Machine-learning estimates, not calculations

We ran ML-predicted r2SCAN+rVV10 on the InP(110)/KTbS2(0001) interface and found that its work of separation per unit area is 0.2 J/m2.